Estimated by a model fitted to DFT

## Na(110) on N-ended Ta2N(−12−11) (ε-Fe2N structure)
ML-r2SCAN+rVV10 results
remark: this method has passed no lab check, and failed one on pairs that react
work of interfacial separation per unit area: 1.09 J m⁻²

## film of Ti$_{2}$GaC (0001) on ScNbO$_{4}$ (010)
ML-r2SCAN+rVV10 results
remark: this method failed a lab check: work of separation
interface separation energy: 2.76 J m⁻²

## film of BaMg$_{2}$Bi$_{2}$ (0001) on SeO$_{2}$ (100)
ML-r2SCAN+rVV10 results
interface separation energy: 0.88 J m⁻²

## film of HfIr$_{3}$ (110) on NbTe$_{4}$ (100)
ML-r2SCAN+rVV10 results
interface separation energy: 2.34 J m⁻²